ML-DFT-r2SCAN gives Eu2Rh4Ge3Si (space group P-42m) a reflectance (650 nm) of 58.4 %.
ML-DFT-r2SCAN gives AlNi3 (space group Pm-3m, No. 221) a reflectance (650 nm) of 68.6 %.
ML-DFT-r2SCAN predicts that TiOs2Ba2 (space group Cmmm, No. 65) has a reflectance (650 nm) of 46.1 %.
ML-r2SCAN+rVV10 predicts that IrAuTe4 (space group P2/m, No. 10) has a reflectance (650 nm) of 53.0 %.
ML-DFT-r2SCAN predicts that Pd2Co2V2YLa3 (space group P4/mmm, No. 123) has a reflectance (650 nm) of 57.2 %.
ML-DFT-r2SCAN gives Mg5Cu4Bi (space group P4/mmm) a reflectance (650 nm) of 82.3 %.
ML-DFT-r2SCAN gives Ca8NiGa2 (space group C2/m) a reflectance (650 nm) of 56.1 %.
ML-DFT-r2SCAN predicts that AuNiYLa (space group Amm2, No. 38) has a reflectance (650 nm) of 55.5 %.
ML-DFT-r2SCAN predicts that CaAgAl4 (space group Cmcm) has a reflectance (650 nm) of 64.9 %.
ML-DFT-r2SCAN gives Zr5C3P2 (space group R-3m) a reflectance (650 nm) of 41.7 %.
ML-r2SCAN+rVV10 gives Sn4SbAsSe2 (space group P2/m, No. 10) a reflectance (650 nm) of 69.8 %.
ML-DFT-r2SCAN gives Sc6CaBaGeB (space group P4mm, No. 99) a reflectance (650 nm) of 49.0 %.
ML-DFT-r2SCAN predicts that Ti2Ag4Y (space group Cmmm, No. 65) has a reflectance (650 nm) of 60.2 %.
ML-DFT-r2SCAN predicts that Ga3Rh2Ca3 (space group Pnma, No. 62) has a reflectance (650 nm) of 54.9 %.
ML-DFT-r2SCAN gives Al2WIn (space group P4/mmm) a reflectance (650 nm) of 49.4 %.
ML-DFT-r2SCAN gives Ga2PtAg (space group P21, No. 4) a reflectance (650 nm) of 59.8 %.